Learned estimates of DFT results for known or invented materials (not simulated directly)

Ti<sub>3</sub>Cr<sub>3</sub>Te<sub>4</sub>P<sub>4</sub> in Fm-3m, No. 225 by ML-r2SCAN+rVV10 -> shear modulus 48.6 GPa
Ir(111) on a TaN-terminated Ta<sub>2</sub>N(10−11) (ε-Fe2N type) substrate by ML-r2SCAN+rVV10 (remark: this method failed a lab check) -> work of separation 3.78 J/m²
monolayer MoSi2N4 on Pb(111) by ML-r2SCAN+rVV10 with HSE06 band edges (remark: this method failed a lab check) -> electron barrier 0.11 eV
amorphous Ga<sub>0.83</sub>Mg<sub>0.17</sub>O<sub>0.75</sub>N<sub>0.44</sub> by ML-r2SCAN+rVV10 (remark: a learned potential made the glass) -> Young's modulus 130 GPa
Mg<sub>3</sub>Mo<sub>2</sub>O<sub>8</sub>F<sub>2</sub> in R-3m, No. 166 by ML-r2SCAN+rVV10 -> energy of formation -2.74 eV/atom
ThTlVFe<sub>10</sub>Te<sub>13</sub> in R3m, No. 160, vanadium–tellurium anti-site defect pair, charge: 0 by ML-r2SCAN -> energy to exchange two nearby atoms 3.41 eV
Al<sub>2</sub>VS<sub>4</sub>(51-1) in C2/m, No. 12 by ML-r2SCAN -> ionization energy 4.96 eV
HfNbZn2 in R-3m, (11-20) surface by ML-r2SCAN -> adsorption energy of N by r2SCAN -2.62 eV
RbPbNb<sub>3</sub>WO<sub>12</sub> in R3m, No. 160, calculated at 300 K by ML-r2SCAN -> isotopically pure lattice thermal conductivity 1.35 W/(m K)
ErAl3(BO3)4 in R32 by ML-HSE06 -> electronic permittivity 3.00
R-3m Ti5Al2C3(0001) on P63/m Si3N4(10-10) by ML-r2SCAN+rVV10 (remark: this method failed a lab check) -> work of separation 4.07 J/m²
amorphous ZrO<sub>2</sub>–Bi<sub>2</sub>O<sub>3</sub> (71.8 mol% ZrO<sub>2</sub>, 28.2 mol% Bi<sub>2</sub>O<sub>3</sub>) by ML-r2SCAN+rVV10 (remark: a learned potential made the glass) -> density 6.92 g/cm³